ML estimates.

Calculations on V2PaRbO8 [P-3m1] with ML-r2SCAN yield an electron effective mass m* of 2.19 m_0.
With ML-r2SCAN, we obtain for AcSc(AlO3)2 [R-3] an electron effective mass m* of 1.76 m_0.
Calculations on RbCd(PO3)Cl2 [P63/mmc] with ML-r²SCAN+rVV10 yield an electron effective mass m* of 0.54 m_0.
With ML-r2SCAN, we obtain for lithium orthoantimonate (Li3SbO4) [P4_122] an electron effective mass m* of 0.55 m_0.
With ML-r2SCAN, we obtain for ordered MgTe0.5S0.5 [P2] an electron effective mass m* of 0.253 m_0.
Calculations on TlKSiSe3 [C2/m] with ML-r2SCAN yield an electron effective mass m* of 0.84 m_0.
With ML-r2SCAN, we obtain for UNpO4 [R-3m] an electron effective mass m* of 4.7 m_0.
With ML-r²SCAN+U, we obtain for Na2WF6 [P42/mnm] an electron effective mass m* of 30 m_0.
With ML-r2SCAN, we obtain for Pd2NiLi2O6 [C2/m] an electron effective mass m* of 1.58 m_0.
With ML-r2SCAN, we obtain for Ca5Lu5Cu5Se9S6 [P-1] an electron effective mass m* of 0.64 m_0.
Calculations on TlEr3(BO3)4 [R32] with ML-r²SCAN+rVV10 yield an electron effective mass m* of 0.78 m_0.
With ML-r²SCAN+U, we obtain for Mn3TeP6O24 [R3] an electron effective mass m* of 8.2 m_0.
With ML-r²SCAN+rVV10, we obtain for RbLaCdS3 [Cmcm] an electron effective mass m* of 0.40 m_0.
With ML-r²SCAN, without spin-orbit coupling, over all directions, we obtain for MgZnSe2 [P-4m2] an electron effective mass m* of 0.182 m_0.
With ML-r²SCAN+rVV10, we obtain for Ge15H16N2Te3S [P-1] an electron effective mass m* of 0.69 m_0.
With ML-r²SCAN+rVV10, we obtain for MgAg2GeO4 [Pc] an electron effective mass m* of 0.32 m_0.
With ML-r²SCAN+rVV10, we obtain for ThSr3Na2S6 [C2/m] an electron effective mass m* of 0.65 m_0.
Calculations on apatite-type pentastrontium chloride tris(phosphate) with ML-r2SCAN yield an electron effective mass m* of 0.48 m_0.
Calculations on MgCaS2O8 [I-4m2] with ML-r²SCAN+U yield an electron effective mass m* of 0.52 m_0.
With ML-r2SCAN, we obtain for Cr2MnSr2S6 [C2/m] an electron effective mass m* of 1.71 m_0.
Calculations on MgCoCsH6 [P312] with ML-r2SCAN yield an electron effective mass m* of 1.24 m_0.
With ML-r²SCAN+U+rVV10, we obtain for KZnMnCl5 [C2/c] an electron effective mass m* of 0.51 m_0.
With ML-r²SCAN+rVV10, we obtain for NH4BiO2 [P2_1/c] an electron effective mass m* of 0.59 m_0.
Calculations on PuLiRbS3 [Cmcm] with ML-r2SCAN yield an electron effective mass m* of 7.7 m_0.
Calculations on Ag7Al8Y3Se20 [Cm] with ML-r²SCAN+rVV10 yield an electron effective mass m* of 0.30 m_0.
With ML-HSE06, we obtain for IrRbS4 [Pm] an electron effective mass m* of 1.08 m_0.
With ML-r²SCAN+U, we obtain for MoCr2Ti2SrO11 [P-1] an electron effective mass m* of 5.2 m_0.
With ML-r²SCAN+rVV10, we obtain for PaAcS4 [P4/mmm] an electron effective mass m* of 2.16 m_0.
Calculations on ordered TiI1.5Br1.5 [P-62m] with ML-r²SCAN+U+rVV10 yield an electron effective mass m* of 6.9 m_0.
With ML-r²SCAN+rVV10, we obtain for C4H12BN [P-1] an electron effective mass m* of 1.54 m_0.
Calculations on InNaOS [Pmc2_1] with ML-r2SCAN yield an electron effective mass m* of 0.29 m_0.
Calculations on KPu4AlCo2O14 [P1] with ML-r²SCAN+rVV10, without spin-orbit coupling, over all directions yield an electron effective mass m* of 6.6 m_0.